Estimated by a model fitted to DFT

According to estimated r2SCAN+rVV10, Pnma PtGe(001) on I4/m Zr5Te4(110) has a work per unit area to separate the interface into two free surfaces of 1.31 J/m^2.

At the estimated r2SCAN+rVV10 level, F-43m ZnS(110) on Pm-3m Na3OCl(110) shows a work per unit area to separate the interface into two free surfaces of 0.66 J/m^2.